Surrogate-model predictions

{"compound": "monoclinic Pd5B2(100) grown on orthorhombic Pd2B(101)", "method": "estimated r²SCAN+rVV10", "ideal work of separation (W_sep) [J m⁻²]": 3.84}